Calculated results with some random noise added

1. diamond (C), N atom occupying a C site paired with an O_C substitution: approximate HSE06 neutral complex dissociation energy 4.3 eV
2. BN (F-43m), Be_B bound to a nearest-neighbour B vacancy in the -4 charge state, zinc-blende: approximate HSE06 (remark: The guest and the vacancy have formal charges of one sign, so they may repel, and be kept together only by the definition) long-range migration barrier (in all three dimensions) 3.3 eV